Estimates for ideal, clean interfaces

ML-estimated r2SCAN+rVV10 gives Pbam Ru5Si3(010) on I-42d CuGaS2(101) (remark: this method failed a lab check: work of separation) a work of separation (WoS) of 1.96 J/m². ML-estimated r2SCAN+rVV10 predicts that Mo₂B(001) [I4/mcm]/BiOI(001) [P4/nmm] (remark: this method failed a lab check: work of separation) has a work of separation (WoS) of 1.08 J/m². ML-estimated r2SCAN+rVV10 predicts that Si₂N₂O(110) [Cmc2₁]/CaMg₂Bi₂(0001) [P3̄m1] has a work of separation (WoS) of 1.32 J/m². ML-estimated r2SCAN+rVV10 predicts that PtSi(011) [Pnma]/Lu(101̄0) [P6₃/mmc] has a work of separation (WoS) of 4.24 J/m². ML-estimated r2SCAN+rVV10 gives NdCd(110) [Pm3̄m]/BaAg₅(112̄1) [P6/mmm] a work of separation (WoS) of 1.73 J/m². ML-estimated r2SCAN+rVV10 predicts that Be(0001) [P6₃/mmc]/ThSe₂(101) [Pnma] (remark: this method failed a lab check: work of separation) has a work of separation (WoS) of 0.67 J/m². ML-estimated r2SCAN+rVV10 predicts that YPt₃(110) [Pm3̄m]/HoHg(100) [Pm3̄m] has a work of separation (WoS) of 4.44 J/m². ML-estimated r2SCAN+rVV10 gives Pm-3m MgAg(110) on Fd-3m SrPd2(111) a work of separation (WoS) of 1.85 J/m².